Learned estimates of DFT results (not calculations).

| formula | space group | functional | remark | result |
|---|---|---|---|---|
| Ba2AlSn2Sb5 | F23 | ML-r2SCAN+rVV10 | - | formation energy -0.52 eV atom⁻¹ |
| CrNi3 | I4/mmm | ML-r2SCAN meta-GGA | - | ω_p 3.62 eV |
| Gd4MgZr3NiO14 | P-3c1 | ML-r2SCAN+U | - | rigidity modulus 79 GPa |
| Sr15Os5O24 | C2 | ML-r2SCAN meta-GGA | - | hole mass 6.5 m0 |
| bismuth iron oxide (BiFeO3) | Pnma | ML-HSE06 hybrid DFT | - | optical dielectric constant 7.00 |
| La2PtSn3 | Cm | ML-r2SCAN meta-GGA | - | formation energy -0.89 eV atom⁻¹ |
| a-Hf0.84Al0.16O1.92 | - | ML-r2SCAN+rVV10 | a learned potential made the glass | energy of formation -3.66 eV atom⁻¹ |
| a-Y0.69Hf0.31O1.66 | - | ML-r2SCAN+rVV10 | a learned potential made the glass | mass density ρ_m 6.51 g/cm^3 |